the TiN(100)–single-layer MoSe2 interface was studied in ML-r2SCAN+rVV10 with HSE06 band edges (remark: this method failed a lab check), where its ΦBn equals 0.21 eV.